Machine-learning estimates for materials that may not exist (not simulated directly)

Compound  Symmetry  System  Functional  Remark  Charge-state transition level (+/0) referenced to the VBM [eV]
CaO  Fm-3m  S on O's site  ML-r²SCAN with HSE06 band edges  further charges may be stable  0.59